Estimated by a model fitted to DFT

ML-predicted r2SCAN+rVV10 gives tetragonal Ta4N5(100) on top of hexagonal AuSn(10-11) a work of separation per unit area of 1.98 J/m2.
ML-predicted r2SCAN+rVV10 predicts that defect chalcopyrite ZnAl2Se4(100) on top of rhombohedral LaAlO3(01-12) has a work of separation per unit area of 0.36 J/m2.
ML-predicted r2SCAN+rVV10 predicts that Pbam Ru5Si3(010) on R-3m Sb(01-15) has a work of separation per unit area of 2.25 J/m2.
ML-predicted r2SCAN+rVV10 gives B2 TiRe(110) on top of monoclinic LaTaO4(100) (remark: this method failed a lab check: work of separation) a work of separation per unit area of 1.67 J/m2.
ML-predicted r2SCAN+rVV10 gives orthorhombic Ru4Si3(001) on top of scheelite CaWO4(101) (remark: this method failed a lab check: work of separation) a work of separation per unit area of 0.9 J/m2.
ML-predicted r2SCAN+rVV10 predicts that B2 HoRh(111) on top of tetragonal Pt3Ge(101) has a work of separation per unit area of 3.55 J/m2.
ML-predicted r2SCAN+rVV10 gives hexagonal Tm(0001) on top of α-Ti2Se(110) a work of separation per unit area of 2.86 J/m2.
ML-predicted r2SCAN+rVV10 gives cubic Ir(111) on top of wurtzite-stannite Cu2ZnSiS4(010) (remark: this method failed a lab check: work of separation) a work of separation per unit area of 1.6 J/m2.
ML-predicted r2SCAN+rVV10 gives bcc Na(100) on top of trigonal Ta2C(01-11) a work of separation per unit area of 1.13 J/m2.
ML-predicted r2SCAN+rVV10 gives Fm-3m K2Te(111) on Pca21 Bi2MoO6(120) a work of separation per unit area of 0.63 J/m2.
ML-predicted r2SCAN+rVV10 gives monoclinic ZrO2(111) on top of cubic Ge(100) a work of separation per unit area of 0.79 J/m2.
ML-predicted r2SCAN+rVV10 gives NaCl-type HoS(100) on top of tetragonal Sr2ZnN2(110) (remark: this method failed a lab check: work of separation) a work of separation per unit area of 1.18 J/m2.
ML-predicted r2SCAN+rVV10 predicts that Ca(111) on a TiSi(001) substrate (remark: this method has passed no lab check, and failed one on pairs that react) has an interface separation energy of 1.78 J/m2.
ML-predicted r2SCAN+rVV10 gives cubic Li2Se(110) on top of orthorhombic InOF(101) a work of separation per unit area of 1.25 J/m2.
ML-predicted r2SCAN+rVV10 predicts that hexagonal Nb3Te4(10-10) on top of pyroxene-type BiGaO3(001) (remark: this method failed a lab check: work of separation) has a work of separation per unit area of 1.02 J/m2.
ML-predicted r2SCAN+rVV10 predicts that P-6m2 WC(10-11) on Pm-3m TbHg(110) has a work of separation per unit area of 3.18 J/m2.
ML-predicted r2SCAN+rVV10 gives Ga(010) on NbB(010) (CrB structure) (remark: this method has passed no lab check, and failed one on pairs that react) an interface separation energy of 3.35 J/m2.
ML-predicted r2SCAN+rVV10 gives α-Pt2Si(112) on top of D022 NbGa3(101) a work of separation per unit area of 2.93 J/m2.
ML-predicted r2SCAN+rVV10 gives tetragonal Ba2CaWO6(110) on top of cubic Ba2MgWO6(100) a work of separation per unit area of 2.88 J/m2.
ML-predicted r2SCAN+rVV10 predicts that cubic ZrB12(111) on top of hexagonal AlB2(0001) has a work of separation per unit area of 4.85 J/m2.
ML-predicted r2SCAN+rVV10 gives AgMg(110) on a TiC(110) substrate (remark: this method has passed no lab check, and failed one on pairs that react) an interface separation energy of 2.69 J/m2.
ML-predicted r2SCAN+rVV10 gives hexagonal Ta4AlC3(0001) on top of defect chalcopyrite ZnAl2Se4(001) (remark: this method failed a lab check: work of separation) a work of separation per unit area of 2.08 J/m2.
ML-predicted r2SCAN+rVV10 gives P63/m Nb3S4(10-10) on P-4m2 AlGaAs2(100) [zincblende (110)] (remark: this method failed a lab check: work of separation) a work of separation per unit area of 1.09 J/m2.
ML-predicted r2SCAN+rVV10 gives monoclinic TaSb2(20-1) on top of fcc Rh(100) a work of separation per unit area of 3.3 J/m2.